| Compound | Space group | Case | Functional | Remark | Transition level ε(+/0) measured from the VBM [eV] |
|---|---|---|---|---|---|
| CaMgV2O7 | P-1 | O-site N | ML-r2SCAN with HSE06 band edges | further charges may be stable | 2.00 |
| stannite Cu2CdGeTe4 | - | H at an interstitial site | ML-DFT-HSE06 | further charges may be stable | 0.59 |